Learned estimates of DFT results for materials that may not exist (not simulated directly).

Calculations on the indium vanadium fluoride InVF4 in C2/c with ML-r2SCAN+U and PBEsol+U yield a highest longitudinal-optic (LO) polar mode frequency of 613 cm-1. Calculations on the strontium silver arsenide SrAgAs in P-6m2 with ML-r2SCAN and r2SCAN+rVV10 yield a highest longitudinal-optic (LO) polar mode frequency of 193 cm-1. Calculations on RbMgCl3 in P63/mmc with ML-r2SCAN+U and HSE06 yield a highest longitudinal-optic (LO) polar mode frequency of 380 cm-1. With ML-r2SCAN and r2SCAN+rVV10, we obtain for Ti3Pb2S4O4 in Immm a highest longitudinal-optic (LO) polar mode frequency of 766 cm-1. Calculations on TiGeF8 in I4/mmm with ML-r2SCAN and r2SCAN+rVV10 yield a highest longitudinal-optic (LO) polar mode frequency of 810 cm-1. With ML-r2SCAN+rVV10 and r2SCAN, we obtain for WO(Ta2O7) in C2/m a highest longitudinal-optic (LO) polar mode frequency of 1053 cm-1. Calculations on C14H8Cl2O6U in P4/m with ML-r2SCAN+rVV10 and r2SCAN yield a highest longitudinal-optic (LO) polar mode frequency of 3235 cm-1. With ML-r2SCAN meta-GGA, we obtain for the tin strontium fluoride SnSrF4 in I4/mcm a highest longitudinal-optic (LO) polar mode frequency of 425 cm-1.